* Ti4InCu3Se2O8 [C2/m]: ML-r2SCAN+rVV10 universal anisotropy index 2.67